Values estimated by a neural network for known or invented materials.

| crystal | space group | case | functional | VBM depth below vacuum [eV] |
|---|---|---|---|---|
| Y2GeS5(010) surface | P21/c, no. 14 | from the bulk band edges | ML-HSE06 | 6.83 |
| Cs3Mo4O16P3(121) surface | P1, no. 1 | from the bulk band edges | ML-r2SCAN+U | 4.81 |
| Ra2NF | Fd-3m | (100) surface, from the bulk band edges | ML-r2SCAN | 1.95 |
| SrCN2(0001) surface | R-3m, no. 166 | from the bulk band edges | ML-r2SCAN | 4.52 |